Rough figures, taken from calculations and perturbed at random

[approximate HSE06] rock-salt MgO, one B atom in place of a host Mg atom immediately neighbouring the Mg monovacancy: binding energy associated with B_Mg(+1) + v_Mg(0) → B_Mg–v_Mg(+1) = 1.01 eV
[approximate HSE06] zinc-blende GaAs [F-43m], substitutional Ga on the As site and a single Be atom replacing Ga on neighbouring sites: binding energy for all-neutral constituents = 0.35 eV